# Neural-network predictions for real and hypothetical materials

* Zn₅Sr₂P₄ (space group C2/m): ML-DFT-r2SCAN transverse sound speed 3.00 km/s
* Cr₂NiS₄ (space group C2/m): ML-DFT-r2SCAN mean phonon frequency 242 cm-1